Rough figures, taken from calculations and perturbed at random.

For beryllium occupying Ge or Si lattice sites at the interface of Si₀.₅Ge₀.₅ on (001)-oriented silicon (impurity sheet density 0.84×10¹⁴ cm⁻²) (remark: the alloy is an ordered stand-in), the segregation energy from bulk Si₀.₅Ge₀.₅ expected from approximate r2SCAN is 0.1 eV.
Based on approximate HSE06, the (4+/2+) thermodynamic transition level above the valence band edge for the N_{O}–Na_{Zn} center in ZnO (remark: N_O–Na_Zn(+4) may not be converged) is estimated at about 0.51 eV.
Entry for Fd-3m La2Zr2O7(110) on P-43m Cu3TaS4(110): approximate r2SCAN+rVV10 with HSE06 band edges CBO (La₂Zr₂O₇ − Cu₃TaS₄) = about 0.57 eV.
At the approximate r2SCAN level, the ΔG_seg at grain boundaries for nitrogen in aluminum at 700 K is about -0.3 eV.
The short answer is that the approximate r2SCAN (VASP, on a learned potential's structure, cutoff ev: 450, mesh ang: 32, semicore: True) per-defect segregation energy for a Σ5(310) grain boundary in Mo with B in hole 1 and C in hole 2, in a 2-fold cell is -2.9 eV.
If you need the upper limit of the migration energy within the (0 1 0) plane for diffusion of interstitial Ta in monoclinic HfO₂ (+5 charge state), approximate r2SCAN gives about 2.74 eV.
The short answer is that the approximate r2SCAN ΔEm for 3D migration for diffusion of Mo-site W via Mo vacancies in Mo is 1.90 eV.
The value we adopt for the approximate HSE06 complex binding energy (positive = bound) for neutral pair from neutral constituents of the Zn_{Ga}–V_{N} center in GaN is 4.0 eV.
For the C_{N}–Mg_{Al} center in AlN (remark: C_N–Mg_Al(+4) can rearrange into a lower defect; C_N–Mg_Al(+4) may not be converged), the metastable (4+/3+) thermodynamic transition level below the conduction band edge at the approximate HSE06 level of theory is 4.34 eV.
In the case of As for Si in plane 2 (site 1, with 4 Si as neighbours) at a contact of amorphous Ti0.33Si0.67 on Si, sample 2, the segregation energy relative to the bulk from approximate r2SCAN (Ansatz, unrelaxed) is -0.4 eV.
Result for P migration by the interstitial mechanism in HfZrO4 (Pc, ordered ferroelectric, charge +5) (remark: r2SCAN's barrier changed by -0.33 eV from the smaller supercell to the larger, so it may not be converged in the cell's size), approximate r2SCAN level, three-dimensional diffusion barrier (upper limit): about 2.98 eV.
The (2+/+) thermodynamic transition level above the valence band edge obtained with approximate HSE06 for the Al_{Hf}–V_{O} center in polar orthorhombic HfO₂ (Pca2₁, No. 29) is 0.60 eV.
Approximate r2SCAN puts the E_seg at the most stable site for magnesium in gold at 900 K at about -0.2 eV.
Result for the F_{O}–V_{O} center in alpha-SnO (P4/nmm, No. 129), approximate HSE06 level, (3+/+) thermodynamic transition level above the valence band edge: -0.08 eV.
